Rough figures, taken from calculations and perturbed at random

## monoclinic HfO$_{2}$ [No. 14], S-Zr pair ($\mathrm{S_{O}}$–$\mathrm{Zr_{Hf}}$)
approximate HSE06 results
remark: S_O–Zr_Hf(+6) has rearranged away from the named sites; S_O–Zr_Hf(+6) may not be converged; the host may rearrange around S_O(+6); S_O(+6) may not be converged
complex binding energy ($\mathrm{S_{O}}^{+6}$ + $\mathrm{Zr_{Hf}}^{0}$ ⇌ ($\mathrm{S_{O}}$–$\mathrm{Zr_{Hf}}$)$^{+6}$, isolated defects minus complex): -0.17 eV